These calculated values have been blurred a little, so none is exact.

Estimated energy of segregation from the silicon interior to the interface for interstitial O at the Ge/Si(110) interface (1.59×10¹⁴ cm⁻²) (approximate HSE06): -0.06 eV.
Estimated energy of segregation from the silicon interior to the interface for the Si/Si0.75Ge0.25(001) heterostructure with Al replacing an interfacial Ge or Si atom (1.66×10¹⁴ cm⁻²) (remark: the alloy is an ordered stand-in) (approximate r2SCAN): -0.3 eV.
Method: approximate r2SCAN; property: interfacial segregation energy relative to bulk GaSb; structure: N incorporated on the Sb sublattice at the InAs-on-GaSb(001) interface (0.66×10¹⁴ cm⁻²); value: -0.38 eV.
In approximate HSE06, the energy of segregation from the silicon interior to the interface associated with the Si0.5Ge0.5/Si(110) heterojunction with Cu incorporated interstitially at the interface (1.19×10¹⁴ cm⁻²) (remark: the alloy is an ordered stand-in) is about 0.04 eV.
Here the interfacial segregation energy relative to bulk GaN for P incorporated on the N sublattice at the In0.25Ga0.75N-on-GaN(0001) interface (0.71×10¹⁴ cm⁻²) is given by approximate r2SCAN as -0.50 eV.
As for the GaP/Si(001) heterojunction with Ge replacing an interfacial Si atom (1.69×10¹⁴ cm⁻²), the energy of segregation from the silicon interior to the interface with approximate HSE06 comes out at -0.03 eV.
For a substitutional O impurity (As or P site) at the In0.5Al0.5As/InP(001) interface (1.43×10¹⁴ cm⁻²), the approximate r2SCAN interfacial segregation energy relative to bulk In0.5Al0.5As is about 0.4 eV.
The approximate r2SCAN result for the interfacial segregation energy relative to bulk GaN of F as an interstitial at the interface of Al0.25Ga0.75N on GaN(0001) (2.85×10¹⁴ per cm²) is about -0.18 eV.
Method: approximate HSE06; property: interfacial segregation energy relative to bulk In0.25Ga0.75N; structure: Al in place of Ga or In at the interface of In0.25Ga0.75N on GaN(0001) (2.85×10¹⁴ per cm²); value: about 0.05 eV.
In this work, the interfacial segregation energy relative to bulk GaAs for a substitutional In impurity (Al or Ga site) at the Al0.25Ga0.75As/GaAs(001) interface (0.78×10¹⁴ cm⁻²) at the approximate r2SCAN level is about -0.03 eV.
In the approximate r2SCAN description of the In0.25Ga0.75As/GaAs(001) heterojunction with an interfacial F interstitial (0.78×10¹⁴ cm⁻²), the interfacial segregation energy relative to bulk GaAs is -0.2 eV.
According to approximate HSE06, the energy of segregation from the germanium interior to the interface for the H interstitial at the interface between the Ge layer and the underlying Si0.25Ge0.75(001) (1.59×10¹⁴ cm⁻²) (remark: the alloy is an ordered stand-in) equals about 0.0 eV.
This section concerns interstitial Cu at the Ge/Si(001) interface (1.69×10¹⁴ cm⁻²) (remark: another sort of site lies lower), whose energy of segregation from the germanium interior to the interface in approximate r2SCAN is about -0.5 eV.
When substitutional Sn on Ge or Si sites at the Ge/Si(110) interface (1.59×10¹⁴ cm⁻²) is treated with approximate HSE06, the energy of segregation from the germanium interior to the interface is -0.08 eV.
Result for C incorporated on the N sublattice at the AlN-on-GaN(0001) interface (2.85×10¹⁴ cm⁻²), approximate HSE06 level, interfacial segregation energy relative to bulk GaN: -0.01 eV.
Property: interfacial segregation energy relative to bulk Si0.5Ge0.5; system: an interfacial P_Ge or P_Si defect in the Si0.5Ge0.5/Si(001) heterostructure (1.69×10¹⁴ cm⁻²) (remark: the alloy is an ordered stand-in); approximate r2SCAN value: -0.17 eV.
Question: For Sb incorporated on the N sublattice at the AlN-on-GaN(0001) interface (2.85×10¹⁴ cm⁻²), what is the interfacial segregation energy relative to bulk AlN in approximate r2SCAN? Answer: about -2.0 eV.
For the Si/Si0.75Ge0.25(001) heterostructure with Se replacing an interfacial Ge or Si atom (0.83×10¹⁴ cm⁻²) (remark: the alloy is an ordered stand-in), the approximate r2SCAN energy of segregation from the silicon interior to the interface is about -0.13 eV.
